Estimates for ideal, clean interfaces

- tetragonal Mo₃B₂(110)/fcc Rh(110) junction: estimated r2SCAN+rVV10 work of separation 5.7 J/m²
- I-42d CaGeN2(001) on Pnma SrZrO3(010): estimated r2SCAN+rVV10 work of separation 1.7 J/m²
- cubic ScPt(110)/orthorhombic LaCrO₃(001) junction: estimated r2SCAN+rVV10 (remark: this method failed a lab check: work of separation) work of separation 2.7 J/m²
- W(110)/rutile-type RuO₂(101) interface: estimated r2SCAN+rVV10 (remark: this method has passed no lab check, and failed one on pairs that react) work of separation 4.7 J/m²
- cubic Mo₃Ga(100)/cubic YZn(110) junction: estimated r2SCAN+rVV10 work of separation 3.3 J/m²
- Cmcm BaPd(010) on Pm-3m TmTl(111): estimated r2SCAN+rVV10 work of separation 1.3 J/m²
- cubic TiC(100)/tetragonal Na₃PaF₈(110) junction: estimated r2SCAN+rVV10 (remark: this method failed a lab check: work of separation) work of separation 0.5 J/m²
- cubic MgAg(111)/hexagonal Ru(101̄1) junction: estimated r2SCAN+rVV10 work of separation 3.1 J/m²
- Pm-3m Cu3Au(111) on Pm-3m MgPd(111): estimated r2SCAN+rVV10 work of separation 2.7 J/m²
- Pm-3m YPt3(100) on I-42m Ag2BaGeS4(110): estimated r2SCAN+rVV10 (remark: this method failed a lab check: work of separation) work of separation 1.8 J/m²
- Nb(110)/CuAl2-type Ta₂Si(112) interface: estimated r2SCAN+rVV10 (remark: this method has passed no lab check, and failed one on pairs that react) work of separation 4.4 J/m²
- P4/mbm Mo3B2(201) on P63/mmc Zr(0001): estimated r2SCAN+rVV10 work of separation 4.7 J/m²